Output of a DFT surrogate (not simulated directly):

## interface of PbSnₓTi₁₋ₓO₃ (x = 0.25) with NaTaO₃, pseudomorphic on YAl₀.₅Sc₀.₅O₃(001)
an ML model of a dielectric-dependent hybrid + SOC results
remark: this method failed a lab check
hole barrier from PbSn₀.₂₅Ti₀.₇₅O₃ into NaTaO₃: 1.4 eV

## tetragonal BeCN₂ [I4̄m2], Feᵢ
an ML model of the study of a defect (r²SCAN, against HSE06's band edges) results
remark: further charges may be stable
defect formation energy E_f (EF at midgap, most favorable chemical potentials): 4.1 eV

## ML BiOI contacted by NbS₂
ML-r²SCAN+rVV10 with HSE06 band edges results
remark: this method failed a lab check
barrier height ΦBn: 1.3 eV

## rhombohedral Tl₂Ga₄O (0001) surface [R3̄m]
ML-r²SCAN+rVV10 results
surface energy σ: 0.3 J m⁻²

## Tb4CuO3 [Cmmm], (010) surface
ML-DFT-r2SCAN results
surface energy σ: 1.0 J m⁻²

## Al3BiTe [Cm]
ML-r²SCAN+rVV10 results
modulus of elasticity in shear: 22 GPa

## monoclinic AgZnAlTe₃ [Cm], V(Te)
ML-r²SCAN+rVV10 with HSE06 band edges results
remark: further charges may be stable
(0/1+) thermodynamic transition level above the valence band edge: 0.2 eV

## Fm-3m BaS(100) on R-3c InBO3(10-14)
ML-r²SCAN+rVV10 with HSE06 band edges results
hole barrier from BaS into InBO₃: 2.1 eV

## monoclinic Mg₁₉As₂ [P2/m]
ML-DFT-r2SCAN results
estimated band gap: 0.0 eV

## orthorhombic SiOSe [Pnma]
ML-DFT-r2SCAN results
estimated band gap: 3.5 eV

## orthorhombic Mn₂Ti₃SnO₁₂ [Cmmm], O hopping between interstitial positions, ion charge: 2, path: the easiest
ML-HSE06 on a learned potential's paths results
E_mig: 1.0 eV

## trigonal samarium scandate [P3̄c1]
ML-DFT-r2SCAN results
electronic part of the relative permittivity (εel): 4.4

## orthorhombic Sc₃Ta₃ZnN₅ [Cccm]
ML-DFT-r2SCAN results
bulk modulus B0: 235 GPa

## cubic copper [Fm3̄m], dilute Ti impurity
ML-DFT-r2SCAN results
solution enthalpy referenced to the pure solute element: 0.3 eV

## largely disordered MgZn in contact with amorphous SiO₂
ML-DFT-r2SCAN results
remark: a learned potential made the glass; this method failed a lab check
metal gate effective work function: 3.4 eV

## monoclinic VMo₂S₄ [C2/m], Vac(Mo)
ML-DFT-HSE06 results
remark: further charges may be stable
(1-/0) thermodynamic transition level above the valence band edge: 0.4 eV